Estimated by a model fitted to DFT

ML-HSE06 gives a S_Si-Ga_Ge pair in zincblende Si₀.₅Ge₀.₅ (an ordered alloy) a binding energy (energy cost of separating the pair) for Ga_Ge¹⁻ + S_Si²⁺ → (Ga_Ge–S_Si)¹⁺ of 1.13 eV.